Machine-learning estimates, not calculations

Compound	Theory	Remark	Separation work [J/m^2]
Pd₃Te₂(010) on top of Cu₂ZnSnSe₄(100)	ML-r2SCAN+rVV10	this method failed a lab check: work of separation	1
P63/mmc BaNiO3(10-10) on Fm-3m CeO2(111)	ML-r2SCAN+rVV10	-	0.5
Pm-3m ScPt(110) on Fm-3m PtIn2(111)	ML-r2SCAN+rVV10	-	1.9
P-6m2 LiPd(10-11) on Pnnm Pd2B(010)	ML-r2SCAN+rVV10	-	2.7